Machine-learning estimates, not calculations

Ru(0001)/spinel-structured ZnAl2O4(001) interface by estimated r2SCAN+rVV10 (remark: this method failed a lab check: a work of adhesion's change between two substrates) -> work of separation W_sep 1.26 J m-2
V3Ge(100)/LuPd(100) by estimated r2SCAN+rVV10 -> work of separation W_sep 3.48 J m-2
FeSn(0001)/Os(10-10) by estimated r2SCAN+rVV10 -> work of separation W_sep 5.04 J m-2
Cs2ZrCl6(100)/CaWO4(001) by estimated r2SCAN+rVV10 -> work of separation W_sep 0.24 J m-2
Cu(111)/La-terminated X1 oxyorthosilicate-structured La2SiO5(010) interface by estimated r2SCAN+rVV10 (remark: this method failed a lab check: a work of adhesion's change between two substrates) -> work of separation W_sep 0.95 J m-2
In(001)/hexagonal GaN(0001)A by estimated r2SCAN+rVV10 (remark: this method failed a lab check: work of separation) -> work of separation W_sep 2.15 J m-2
Pnma PrScO3(001) on P-4m2 InGaP2(112) [zincblende (110)] by estimated r2SCAN+rVV10 -> work of separation W_sep 1.36 J m-2
TiSb2(110)/TiSe2(0001) by estimated r2SCAN+rVV10 -> work of separation W_sep 0.64 J m-2